These notes report only estimates from a machine-learned model of what the named methods would give, not calculations or measurements. Some random noise has been added.

The surrogate r2SCAN meta-GGA value of the relaxed work of adhesion for the interface between Au (001) and MgGa2O4 (001) containing a sheet density of 1.3e15 S atoms per cm² (remark: not checked against measurements) is about 0.1 J/m2.
What does surrogate r2SCAN+rVV10 give for the relaxed separation work of the Ga (010)/TiSi (001) junction incorporating N impurities at 7.6e14 cm⁻² (remark: this method has passed no lab check, and failed one on pairs that react)? 1.43 J/m2.
For the relaxed work of separation (impurity left on the energetically preferred surface) for the interface between AgMg (110) and IrO2 (100) containing O at a dose of 1.1e15 cm^-2 (remark: not checked against measurements), the surrogate r2SCAN meta-GGA value is 2.11 J/m2.
The surrogate r2SCAN meta-GGA work of separation (relaxed separated slabs minus the joined interface, per unit area, with the impurity on its preferred side) for the Pb (111)/MoSi2 (001) junction incorporating 9.8e14 atoms/cm² of O (remark: not checked against measurements) is about 1.2 J/m2.
Result for the Fe (110)/TiN (001) stack with F at a coverage of 0.20 ML between the layers (remark: this method has passed no lab check, and failed one on pairs that react), surrogate r2SCAN+rVV10 level, relaxed separation energy per unit area: 0.9 J/m2.
Note that the surrogate r2SCAN meta-GGA relaxed adhesion energy (work per area to split the interface, minimized over which surface keeps the impurity) for the Ta (110)/Ta2O5 (100) interface with an amount of O equivalent to 0.30 ML (remark: not checked against measurements) is 1.4 J/m2.
At the surrogate r2SCAN+rVV10 level, the relaxed work of adhesion for the Ga (010)/BeO (11-20) interface with 1.4e15 atoms/cm² of N (remark: this method failed a lab check: a work of adhesion's change between two substrates) is 0.2 J/m2.
For a layer of Ir (001) on a substrate of rutile-structured TiO2 (100) with 12.3 atoms/nm² of P sandwiched between them (remark: not checked against measurements), we find the surrogate r2SCAN meta-GGA film-substrate work of separation (including relaxation, with the impurity remaining on the surface where it is more stable) to be 0.0 J/m2.
This section concerns a film of Ta (110) on ZrO2-ended BaZrO3 (001) with a sheet density of 1.1e15 B atoms per cm² at the interface (remark: not checked against measurements), whose relaxed film-substrate work of separation in surrogate r2SCAN meta-GGA is about 1.3 J/m2.
For the Nb (110)/MoO2 (010) boundary decorated with Ti at an areal density of 4.3 nm^-2 (remark: this method has passed no lab check, and failed one on pairs that react), surrogate r2SCAN+rVV10 gives the relaxed work of separation (impurity left on the energetically preferred surface) as 4.46 J/m2.
At the surrogate r2SCAN+rVV10 level, the interfacial work of separation (both surfaces relaxed, impurity retained by the one that binds it more strongly) for the Pd (111)/VB (111) stack with 10.5 O atoms per square nanometre between the layers (remark: this method has passed no lab check, and failed one on pairs that react) is 0.87 J/m2.
Note on W (110) in contact with ScB2 (10-11) across an interface containing S impurities at 3.6e14 cm⁻² (remark: not checked against measurements): relaxed work of separation (impurity left on the energetically preferred surface) with surrogate r2SCAN meta-GGA is 1.79 J/m2.
Within surrogate r2SCAN+rVV10, the relaxed work of adhesion for the Co (0001)-on-Al-ended LiAlO2 (101) interface carrying 4.8e14 atoms/cm² of H (remark: this method failed a lab check: a work of adhesion's change between two substrates) comes to 1.3 J/m2.
At the surrogate r2SCAN meta-GGA level, the relaxed separation work for LiNbO3 (11-20) coated with Pb (001), with H at 13.5 atoms per nm² at the boundary (remark: not checked against measurements) is 0.1 J/m2.
What does surrogate r2SCAN+rVV10 give for the impurity-modified work of separation of the K (110)/TiC (110) stack with 1.83 ML of O between the layers (remark: this method has passed no lab check, and failed one on pairs that react)? 2.01 J/m2.
